Estimated by a model fitted to DFT

* cubic V3Sn(100) grown on tetragonal YSi2(001): ML-predicted r2SCAN+rVV10 work of separation 2.94 J/m²
* L12 ThRh3(110) grown on tetragonal FePt(101): ML-predicted r2SCAN+rVV10 work of separation 3.67 J/m²
* cubic Nb3Ge(100) grown on hexagonal Ti(0001): ML-predicted r2SCAN+rVV10 work of separation 4.31 J/m²
* tetragonal CoPt(101) grown on tetragonal BaTe3(101): ML-predicted r2SCAN+rVV10 (remark: this method failed a lab check: work of separation) work of separation 1.68 J/m²